Every entry in this file is a machine-learned estimate of what the listed functional would return, not a calculated or measured result. Some random noise has been added.

The ML-predicted r2SCAN functional places the relaxed separation work (lower of the values for leaving the impurity on the film or on the substrate) for Ta2O5(100) (B-type pentoxide structure) covered first with B at an areal density of 8.4 nm^-2 and then with Pd(111) (remark: not checked against measurements) at 0.6 J/m2.
Evaluating the segregation energy per dopant atom for the PdGa/Si(001) interface with the O interstitial (remark: an idealized interface) with ML-predicted r2SCAN gives -0.53 eV.
For a complex of a vacant Zn site and the C_i defect at nearest-neighbour separation in wurtzite ZnO, ML-predicted HSE06 gives the association energy (energy released on pairing, with all species neutral) as 4.3 eV.
At the ML-predicted HSE06 level, the pair dissociation energy (energy needed to split the neutral pair into isolated neutral defects) for the Ga-on-Ge substitution and an extra Hf atom between lattice sites in adjacent positions in the SiGe (F-43m) lattice is about 1.3 eV.
Using ML-predicted r2SCAN+rVV10, we find that the relaxed separation work for the Sn(100)/Al-ended V2AlC(0001) (211 MAX structure) interface after the addition of 5.2 atoms/nm² of S (remark: this method has passed no lab check, and failed one on pairs that react) is 0.4 J/m2.
With the ML-predicted r2SCAN functional, the segregation energy per atom (most stable interface position minus a position inside the semiconductor) for one C atom in an interstitial position at the boundary between Si(111) and a film of ScPt (relaxed from COD 1523662) (remark: an idealized interface) works out to -1.6 eV.
Entry for TiAl(101) deposited over 1/3 ML of O on polar orthorhombic hafnia-type ZrO2(210) (remark: this method failed a lab check: a work of adhesion's change between two substrates): ML-predicted r2SCAN+rVV10 relaxed interfacial work of separation = 1.48 J/m².
In ML-predicted r2SCAN, the relaxed separation work associated with the Ag(001)-on-C40-type TaSi2(0001) interface carrying a sheet density of 3.0e14 Cl atoms per cm² (remark: not checked against measurements) is 0.3 J/m².
ML-predicted HSE06 predicts the interstitial binding energy (relative to the existing neutral cluster and a distant neutral interstitial, positive if bound) for germanium containing an interstitial N atom attached to the vacancy-centred S4V cluster to be about 1.5 eV.
Modelling the Re(0001)/tungsten carbide-type MoC(10-10) boundary decorated with N at 3/4 monolayer coverage (remark: this method has passed no lab check, and failed one on pairs that react) with ML-predicted r2SCAN+rVV10, one finds that the relaxed film-substrate work of separation is about 3.05 J/m2.
Evaluating the best-site segregation energy (interface minus semiconductor interior) for the P-on-Si substitution sitting between the NbCrN film and the Si(001) surface (remark: an idealized interface) with ML-predicted r2SCAN gives -0.9 eV.
The ML-predicted HSE06 functional places the pairing energy (isolated neutral defects minus neutral pair, positive if bound) for the Hf_Si substitutional defect and substitutional Cd side by side in silicon at 0.8 eV.
In the ML-predicted r2SCAN description of the Ru(0001)/TiO2(110) (rutile structure) boundary decorated with P at an areal density of 5.2 nm^-2 (remark: not checked against measurements), the relaxed interfacial work of separation is 0.51 J/m2.
According to ML-predicted r2SCAN, the work of separation after relaxation for an interface holding 0.43 ML of F between Pb(111) and rock salt-type MgO(110) (remark: not checked against measurements) equals about 1.5 J/m².
Applied to an extra B atom on the monolayer and a single F atom replacing S on neighbouring sites in monolayer MoS2, ML-predicted HSE06 gives the neutral binding energy (referenced to the two isolated neutral defects, positive if pairing is favoured) as 3.5 eV.
ML-predicted r2SCAN puts the work of separation for the Bi(0001)/N-ended TaN(10-12) (tungsten carbide structure) interface with 9.7 atoms of S per square nanometre (remark: not checked against measurements) at about 0.07 J/m2.
The value we adopt for the ML-predicted HSE06 neutral binding energy (referenced to the two isolated neutral defects, positive if pairing is favoured) of In0.5Ga0.5As, with In and Ga in alternate (001) planes (the real alloy is mostly random) with an extra H atom between lattice sites sitting right next to one F atom in an interstitial position is 1.7 eV.
